A fitted model's guesses for known or invented materials (not simulated directly):

Calculations on Eu2MgWO6 (I4/m) with ML-r2SCAN yield a shear modulus of 77 GPa.

Calculations on CaCoNiSi2 (I-4m2) with ML-r2SCAN yield a shear modulus of 77 GPa.